Neural-network predictions for materials that may not exist

At the ML-r2SCAN+rVV10 level, glassy As$_{43}$In$_{31}$S$_{15}$Ta$_{11}$ (remark: a learned potential made the glass) shows a density of 6.46 g/cm³.
At the ML-r2SCAN+rVV10 level, glassy Al$_{2}$O$_{3}$/In$_{2}$O$_{3}$/ZnO-doped SnO$_{2}$ (10.3 mol% Al$_{2}$O$_{3}$, 4.6 mol% In$_{2}$O$_{3}$ and 4.6 mol% ZnO) (remark: a learned potential made the glass) shows a density of 6.15 g/cm³.